Compound	Space group	Case	Functional	Work function [eV]
Ba₂La₂Lu₅Sn₃Pd₄	Pbcm, no. 57	(011) face	ML-r²SCAN	2.90
V₂TcOs	Fm-3m, no. 225	(111) face	ML-r²SCAN	4.01
LaTh₂N₃	P-3m1, no. 164	(0001) face	ML-r²SCAN	3.02
Y₂NiAl₈	P4/mmm, no. 123	(001) face	ML-r²SCAN	3.78